{"compound": "interface between Y3Pd and SiO2", "method": "ML-r²SCAN", "remark": "a learned potential made the glass", "W_sep (unrelaxed) [J/m²]": 3.27}
{"compound": "KMgH3(110) (Pm-3m)/SrCaSi(100) (Pnma) heterostructure", "method": "ML-r2SCAN+rVV10 with HSE06 band edges", "VBO (KMgH3 relative to SrCaSi) [eV]": -2.90}
{"compound": "AgInY4Te8", "space_group": "C2", "method": "ML-r2SCAN+rVV10", "remark": "without LO-TO splitting", "highest Γ-point phonon frequency [cm^-1]": 187}
{"compound": "K3NbO4 (potassium niobium oxide)", "space_group": "I-43m", "system": "Nb self-interstitial", "method": "ML-r2SCAN with HSE06 band edges", "remark": "further charges may be stable", "trap level Et − Ev (0/-1) [eV]": 4.76}
{"compound": "melt-quenched amorphous Si22.2Na22.2O55.6", "method": "ML-r2SCAN+rVV10", "remark": "a learned potential made the glass", "per-atom formation energy [eV per atom]": -2.69}
{"compound": "Rb2ZrTe3 (rubidium zirconium telluride)", "space_group": "P21/c", "system": "temperature: 300", "method": "ML-r2SCAN+rVV10", "directionally averaged lattice thermal conductivity κl at room temperature for a monoisotopic composition (Peierls–Boltzmann equation, r2SCAN) [W/(m K)]": 0.41}
{"compound": "La-Zr-Zn compound LaZr2Zn9", "space_group": "R-3m", "method": "ML-r²SCAN", "formation enthalpy [eV per atom]": -0.32}
{"compound": "Y3Mg2C (yttrium magnesium carbide)", "space_group": "Cmmm", "system": "(150) face", "method": "ML-r²SCAN", "E_vac − EF [eV]": 3.06}